Surrogate-model predictions for known or invented materials (not first-principles results).

[ML-r2SCAN] Au5Sn on AlGaAs2 (110): specific interfacial energy = 0.41 J/m2
[ML-r2SCAN] Pt2Ge on In2AsP (110): specific interfacial energy = 0.31 J/m2